C2 Li1 O2 (C2/m, no. 12), Ni interstitial defect, optimal growth conditions for forming the defect | ML-r2SCAN with HSE06 band edges (remark: further charges may be stable) | defect formation enthalpy with the Fermi energy at midgap 2.65 eV